L12 CuAu3(110)/cubic BaTe(100) was studied in ML-r2SCAN+rVV10 with HSE06 band edges (remark: this method failed a lab check), where its n-type Schottky barrier height equals 0.64 eV. rutile IrO2(100)/trigonal La2O3(0001) was studied in ML-r2SCAN+rVV10 with HSE06 band edges (remark: this method failed a lab check), where its n-type Schottky barrier height equals 3.23 eV.